Estimates, from a fitted model

Columns: ML-estimated energy gap [electron volts]; ML-estimated average volume per atom [Å³]; ML-estimated relative permittivity
CsLi3S2: 4.2, 21.3, 8.2
LiBr0.3F0.7: 8.9, 12.17, 10.0
BaBi2O4: 3.0, 19.15, 22.9
Cs3.6K0.4HgSe4HO0.5: 1.7, 34.3, 8.9
Rb6ScTe3SBr19: 2.0, 35.0, 9.3
NaSVO2: 1.9, 16.68, 9.9
Hg4GeTe6: 0.41, 31.6, 21.9
SrF1.95Cl0.05: 10.5, 16.36, 6.6